crystal	space group	method	real part ε1 of the complex permittivity for 633 nm light
Ba3PtIn3Ge2	P-62m, no. 189	ML-r2SCAN	-0.9
La16In8Co7RuC8	R-3m, no. 166	ML-r2SCAN	0.0